Surrogate-model predictions

[estimated r2SCAN+rVV10] P-3m1 ZrS2(0001) on C2/c Nb2O5(001): interfacial work of separation = 0.24 J/m2